# Neural-network predictions for materials that may not exist (not simulated directly)

an ML model of a learned potential predicts that non-crystalline Te-Se-Sb-Si (13 at.% Se, 11 at.% Sb and 11 at.% Si, balance Te) has a ρ_mass of 5.18 g/cm3.
ML-HSE06 hybrid DFT predicts that Ca3AlAs3 (Cmce) has a predicted E_g of 1.62 eV.
ML-r²SCAN+rVV10 with HSE06 band edges predicts that BiOI monolayer supported on Pd(100) (remark: this method failed a lab check) has a Φ_Bn of -0.24 eV.
ML-r2SCAN meta-GGA predicts that Ga1 In1 Se8 V3 (R3m) (300 K) has an isotopically pure lattice thermal conductivity of 4.4 W m⁻¹ K⁻¹.
ML-r2SCAN meta-GGA gives the interface between ScPd3 and H-terminated diamond(001) a specific interfacial energy of 1.60 J/m2.
an ML model of a dielectric-dependent hybrid+SOC predicts that the interface of LaLuO3 with K0.5Na0.5SbO3 on Ba0.5Pb0.5Zr0.5Sn0.5O3(001) (remark: this method failed a lab check) has a valence band offset of the first layer with respect to the second layer of 0.60 eV.
ML-r2SCAN meta-GGA gives a neutral O vacancy in La2CuO4 (Cmce) (O-rich) an energy of formation of 3.02 eV.
an ML model of a dielectric-dependent hybrid+SOC gives the interface of KNb0.75Sb0.25O3 with Sr0.5Pb0.5HfO3 on KNbO3(001) (remark: this method failed a lab check) a valence band offset of the first layer with respect to the second layer of -1.03 eV.